{"formula": "β-NaFeO2-structured LiGaO2(100) covered by Sn(100)", "xc": "ML-r2SCAN+rVV10 with HSE06 band edges", "Ec − EF at the interface [eV]": 1.62}
{"formula": "Ni(001) on MgO(110) (rock salt structure)", "xc": "ML-r2SCAN+rVV10 with HSE06 band edges", "Ec − EF at the interface [eV]": 3.13}
{"formula": "Sn-terminated orthorhombic perovskite-structured CaSnO3(010) covered by Li(110)", "xc": "ML-r2SCAN+rVV10 with HSE06 band edges", "Ec − EF at the interface [eV]": 0.23}
{"formula": "fluorite-structured CeO2(111) covered by Sb(0001)", "xc": "ML-r2SCAN+rVV10 with HSE06 band edges", "Ec − EF at the interface [eV]": 1.01}
{"formula": "rutile-structured MgF2(101) covered by Cu(111)", "xc": "ML-r2SCAN+rVV10 with HSE06 band edges", "Ec − EF at the interface [eV]": 3.37}
{"formula": "rock salt-structured MgO(110) covered by Pt3Sn(111)", "xc": "ML-r2SCAN+rVV10 with HSE06 band edges", "Ec − EF at the interface [eV]": 3.46}
{"formula": "Cd(0001) on Mg-ended KMgF3(001) (cubic perovskite structure)", "xc": "ML-r2SCAN+rVV10 with HSE06 band edges", "Ec − EF at the interface [eV]": 4.33}
{"formula": "wolframite-structured InTaO4(−111) covered by Os(0001)", "xc": "ML-r2SCAN+rVV10 with HSE06 band edges", "Ec − EF at the interface [eV]": 2.20}
{"formula": "fluorite-structured PbF2(111) covered by Ni(001)", "xc": "ML-r2SCAN+rVV10 with HSE06 band edges", "Ec − EF at the interface [eV]": 2.37}
{"formula": "Os(0001) on LaInO3(010) (orthorhombic perovskite structure)", "xc": "ML-r2SCAN+rVV10 with HSE06 band edges", "Ec − EF at the interface [eV]": 1.82}
{"formula": "Hf-terminated orthorhombic perovskite-structured SrHfO3(101) covered by Sn(100)", "xc": "ML-r2SCAN+rVV10 with HSE06 band edges", "Ec − EF at the interface [eV]": 2.40}
{"formula": "Re(0001) on PbO(001) (litharge structure)", "xc": "ML-r2SCAN+rVV10 with HSE06 band edges", "Ec − EF at the interface [eV]": 0.61}
{"formula": "trigonal boria-structured B2O3(01−11) covered by Ca(111)", "xc": "ML-r2SCAN+rVV10 with HSE06 band edges", "Ec − EF at the interface [eV]": 2.12}
{"formula": "pseudobrookite-structured Ta3N5(110) covered by Al(111)", "xc": "ML-r2SCAN+rVV10 with HSE06 band edges", "Ec − EF at the interface [eV]": 0.25}
{"formula": "orthorhombic perovskite-structured LaScO3(100) covered by Au(111)", "xc": "ML-r2SCAN+rVV10 with HSE06 band edges", "Ec − EF at the interface [eV]": 3.16}
{"formula": "β-NaFeO2-structured MgSiN2(100) covered by Co(0001)", "xc": "ML-r2SCAN+rVV10 with HSE06 band edges", "Ec − EF at the interface [eV]": 3.14}